ML-r2SCAN meta-GGA gives Ba₈Ti₂SbN₇ (P-1, triclinic) a conduction-band density-of-states effective mass of 1.80 m₀.

ML-DD-RSH-CAM predicts that a selenium-on-tin antisite defect in Li₂Sn₂Se₃ (P-1, triclinic) (remark: further charges may be stable) has a (0/1+) level's depth below the conduction band minimum of 1.24 eV.

ML-r²SCAN+rVV10 predicts that a neutral copper monovacancy in Cu₂Al₂Se₃S (C2, monoclinic) has a vacancy-induced change in total magnetic moment of 0.002 Bohr magnetons.

ML-r²SCAN+U predicts that RaCd₄O₈ (R-3m, rhombohedral) has a formation energy per atom including spin-orbit coupling of -1.07 eV atom⁻¹.

ML-r2SCAN meta-GGA predicts that BaNi₂As₂ (I4/mmm, tetragonal) has a DOS at E_F of 0.72 per eV per atom.

ML-r2SCAN meta-GGA gives K₄Ag₃O₆ (C2/m, monoclinic) a predicted E_g (direct) of 0.43 eV.

ML-r2SCAN meta-GGA predicts that potassium dichromate(VI) (C2/c, monoclinic) has an integrated IR intensity (strongest peak) of 1322 km/mol.

ML-r2SCAN meta-GGA predicts that Ca3PdIn3 (C2/m) has a maximum plasma energy ħω_p of 4.86 eV.